ML estimates for real and hypothetical materials.

Calculations on TiScB4 (P6/mmm) with ML-r2SCAN meta-GGA yield a Fermi-level density of states g(E_F) in the presence of SOC of 0.232 per eV per atom.
With ML-r2SCAN meta-GGA, we obtain for Sr2Pt6SiB (R-3m) a Fermi-level density of states g(E_F) in the presence of SOC of 0.259 per eV per atom.
With ML-r2SCAN meta-GGA, we obtain for Ag7Nb5 (C2/m) a Fermi-level density of states g(E_F) in the presence of SOC of 0.538 per eV per atom.
With ML-r2SCAN meta-GGA, we obtain for Zr6MnGa2 (P-62m) a Fermi-level density of states g(E_F) in the presence of SOC of 0.90 per eV per atom.
Calculations on Gd6PTe3S2 (C2/m) with ML-r2SCAN+rVV10 yield a Fermi-level density of states g(E_F) in the presence of SOC of 0.349 per eV per atom.
Calculations on LaY3Mg4 (P4/mmm) with ML-r2SCAN meta-GGA yield a Fermi-level density of states g(E_F) in the presence of SOC of 0.96 per eV per atom.
Calculations on TaMnGa (P6_3/mmc) with ML-r2SCAN meta-GGA yield a Fermi-level density of states g(E_F) in the presence of SOC of 0.399 per eV per atom.
Calculations on HfSc3ZnFe7Cu4 (I41/a) with ML-r2SCAN meta-GGA yield a Fermi-level density of states g(E_F) in the presence of SOC of 0.646 per eV per atom.
Calculations on BaCaNb2O6 (R32) with ML-r2SCAN meta-GGA yield a Fermi-level density of states g(E_F) in the presence of SOC of 0.259 per eV per atom.
With ML-r2SCAN meta-GGA, we obtain for LuU4F4Se5 (P6_3/mcm) a Fermi-level density of states g(E_F) in the presence of SOC of 0.481 per eV per atom.
With ML-r2SCAN meta-GGA, we obtain for Ca3Zr2UN6 (Pm) a Fermi-level density of states g(E_F) in the presence of SOC of 0.226 per eV per atom.
With ML-r2SCAN meta-GGA, we obtain for Rh12AuSi3 (P4/mmm) a Fermi-level density of states g(E_F) in the presence of SOC of 0.85 per eV per atom.